Learned estimates of DFT results for materials that may not exist.

When Cs2ZrMn(CAs)6 in P21/c, monoclinic is calculated with ML-r2SCAN meta-GGA, the net magnetization is 0.002 T. When U2Ti5Bi2O19 in Pbcn, orthorhombic is calculated with ML-HSE06 hybrid DFT, the density ρ is 6.81 g cm⁻³. We ran ML-r2SCAN meta-GGA on In2GeS in I-42d, tetragonal and found that its constant-volume specific heat capacity at 298 K is 0.282 kJ/(kg K). When FeAlHfO5 in Cmc21 (at 300 K) is calculated with ML-r²SCAN+U, the median lifetime of heat-carrying phonons is 24.3 ps.